ML-r2SCAN+rVV10 with HSE06 band edges predicts that cubic CdS(110) contacted by cubic Co2MnGe(110) (remark: this method failed a lab check) has an electron injection barrier of -0.20 eV.

ML-DFT (r2SCAN) predicts that the Ti–V antisite pair in V8Ti in C2/m, no. 12 (charge: 0) has an energy cost of swapping two nearby atoms of -0.12 eV.

ML-DFT (r2SCAN) predicts that an amorphous SiO2/HfO2 stack with an oxide layer whose cations are 75% silver and 25% neodymium (remark: a learned potential made the glass; this method failed a lab check; the HfO2 is largely crystalline) has a threshold voltage shift of -0.888 V.

ML-r2SCAN on a learned potential's paths gives Y vacancy (V_Y) diffusion in IrPdY in F-43m, no. 216 (path: the easiest) a migration barrier E_m of 1.44 eV.